Surrogate-model predictions

Crystal & Symmetry & Case & Functional & Remark & Result \\
\hline
bixbyite Y2O3 & - & Ba(Y) diffusing via V(Y) carrying total charge -4 & estimated r2SCAN & - & migration barrier 2.65 eV \\
silicon & - & Te substituting for Si beside Pd in place of one Si atom & surrogate HSE06 & - & binding energy of the neutral pair 1.65 eV \\
2H-MoS2 & - & Ni-on-Mo substitution as a nearest neighbour of a single O atom replacing S & estimated HSE06 & shallow levels aren't counted & thermodynamic charge transition level (-2/-3) from the valence band 1.36 eV \\
Hf0.5Zr0.5O2 in hafnia's polar orthorhombic form, with Hf and Zr in alternate (001) planes & - & Sc-on-Hf substitution as a nearest neighbour of the La_Hf substitutional defect & ML-predicted HSE06 & shallow levels aren't counted & ε(0/-2) above the valence band maximum 1.28 eV \\
quartz-type GeO2 & - & nearest-neighbour configuration of S substituting for O and an interstitial C atom & ML-estimated HSE06 & - & stabilization energy of the pair in S_O(0) + C_i(+1) → S_O–C_i(+1) 0.45 eV \\
zircon, ZrSiO4 & - & Mg on Si's site next to Sb on Zr's site & ML-HSE06 & - & neutral complex dissociation energy 3.97 eV \\
Si2N2O & Cmc21 & diffusing B interstitials carrying total charge +1, orthorhombic & surrogate r2SCAN & - & migration barrier 1.58 eV \\
zinc(II) oxide (ZnO) & - & pair made of vanadium in an interstitial position and Li in an interstitial position & estimated hybrid DFT (HSE06) & - & binding energy for Liᵢ⁺¹ + vanadiumᵢ⁺² -> (Liᵢ-vanadiumᵢ)⁺³ (energy cost of separating the pair) -0.79 eV \\
β-Si3N4 & - & complex of Fe at a site normally held by Si and an interstitial Na atom at nearest-neighbour separation & estimated HSE06 & shallow levels aren't counted & 0/-1 charge-state transition energy above the VBM 3.01 eV \\
w-AlN & - & pair made of an Al vacancy defect and vanadium in an interstitial position & surrogate hybrid DFT (HSE06) & shallow levels aren't counted & (-/2-) CTL below the CBM 1.75 eV \\
bixbyite In2O3 & - & Ba on In's site next to interstitial H & estimated HSE06 & - & binding energy (positive if they attract) (between neutral defects) 2.59 eV \\
C & Fd-3m & complex of the N interstitial and Si on the C sublattice at nearest-neighbour separation & ML-predicted HSE06 & shallow levels aren't counted & +1/0 charge-state transition energy above the VBM 1.77 eV \\